Estimates for ideal, clean interfaces

Formula & Theory & Remark & Work of separation [J/m²] \\
\hline
hexagonal MoS2(0001) with a cubic ThTe(111) overlayer & ML-estimated r2SCAN+rVV10 & this method failed a lab check: work of separation & 1.65 \\
tetragonal Si3Ge(112) [diamond structure (110)] with a cubic HfRu(110) overlayer & ML-estimated r2SCAN+rVV10 & this method failed a lab check: work of separation & 3.71 \\
orthorhombic TiGe2(010) with a trigonal PtSe2(0001) overlayer & ML-estimated r2SCAN+rVV10 & - & 0.64 \\
tetragonal AgLaOS(102) with a cubic LaS(100) overlayer & ML-estimated r2SCAN+rVV10 & this method failed a lab check: work of separation & 1.36 \\
hexagonal Ti3Al(0001) with a monoclinic CuAl(001) overlayer & ML-estimated r2SCAN+rVV10 & - & 3.42 \\
orthorhombic K2PtS2(001) with a cubic LaPb3(110) overlayer & ML-estimated r2SCAN+rVV10 & this method failed a lab check: work of separation & 0.6 \\
orthorhombic GdGaO3(001) with a hexagonal Nb2GaC(0001) overlayer & ML-estimated r2SCAN+rVV10 & this method failed a lab check: work of separation & 3.03 \\
hexagonal WSe2(0001) with a hexagonal NbB2(10-11) overlayer & ML-estimated r2SCAN+rVV10 & this method failed a lab check: work of separation & 0.6 \\
tetragonal Ba2SnO4(001) with a rhombohedral NiS(11-20) overlayer & ML-estimated r2SCAN+rVV10 & this method failed a lab check: work of separation & 0.57 \\
tetragonal Sn(110) with a cubic Nb(111) overlayer & ML-estimated r2SCAN+rVV10 & - & 3.21 \\
cubic MgS(100) with a tetragonal TaRu(110) overlayer & ML-estimated r2SCAN+rVV10 & this method failed a lab check: work of separation & 1.64 \\
cubic Au(110) with a cubic Ta3Al2C(110) overlayer & ML-estimated r2SCAN+rVV10 & - & 4.04 \\
Al(001)/MnP-type IrSi(011) stack & ML-estimated r2SCAN+rVV10 & this method has passed no lab check, and failed one on pairs that react & 2.7 \\
Ta(110)/spinel-type MgGa2O4(001) stack & ML-estimated r2SCAN+rVV10 & this method failed a lab check: a work of adhesion's change between two substrates & 1.78 \\
cubic Fe3Al(110) with a cubic ThRh3(110) overlayer & ML-estimated r2SCAN+rVV10 & - & 5.04 \\
Fm-3m NiSi2(111) on Pmmn TaNi3(100) & ML-estimated r2SCAN+rVV10 & - & 3.8 \\
F-43m AgI(111)B on P63/mmc WS2(0001) & ML-estimated r2SCAN+rVV10 & - & 0.19 \\
cubic Si(110) with a tetragonal RbAgO(110) overlayer & ML-estimated r2SCAN+rVV10 & - & 0.95 \\
cubic InAs(100) with a tetragonal OsAl2(001) overlayer & ML-estimated r2SCAN+rVV10 & - & 1.77 \\
monoclinic Cu2SiS3(010) with a tetragonal Ta2Si(101) overlayer & ML-estimated r2SCAN+rVV10 & this method failed a lab check: work of separation & 2.24 \\
trigonal HfTe2(0001) with a tetragonal IrO2(101) overlayer & ML-estimated r2SCAN+rVV10 & - & 0.46 \\
tetragonal Cu2CdSnS4(001) with an orthorhombic CrB4(101) overlayer & ML-estimated r2SCAN+rVV10 & this method failed a lab check: work of separation & 1.18 \\
C2/m NbAs2(20-1) on Cmcm ZrSi2(010) & ML-estimated r2SCAN+rVV10 & - & 2.9 \\
hexagonal Hf(10-10) with a cubic ZrB12(110) overlayer & ML-estimated r2SCAN+rVV10 & - & 5.12 \\
orthorhombic ZnO2H2(001) with a tetragonal Nb3Si(110) overlayer & ML-estimated r2SCAN+rVV10 & this method failed a lab check: work of separation & 2.51 \\
hexagonal WC(10-11) with a cubic TmAu(111) overlayer & ML-estimated r2SCAN+rVV10 & - & 3.18 \\
Fm-3m LaS(100) on Fm-3m Rb2Se(111) & ML-estimated r2SCAN+rVV10 & this method failed a lab check: work of separation & 0.26 \\
cubic MgRh2O4(111) with a 6H SiC(0001)A overlayer & ML-estimated r2SCAN+rVV10 & - & 5.33 \\
orthorhombic RuSb2(110) with a tetragonal Na4OI2(001) overlayer & ML-estimated r2SCAN+rVV10 & - & 0.25 \\
tetragonal Hf2Si(001) with a tetragonal CoSn2(110) overlayer & ML-estimated r2SCAN+rVV10 & - & 3.52 \\
orthorhombic CdUO4(010) with a hexagonal Ru(10-10) overlayer & ML-estimated r2SCAN+rVV10 & this method failed a lab check: work of separation & 1.65 \\
tetragonal SrTiN2(001) with a tetragonal MnPd(001) overlayer & ML-estimated r2SCAN+rVV10 & this method failed a lab check: work of separation & 1.68 \\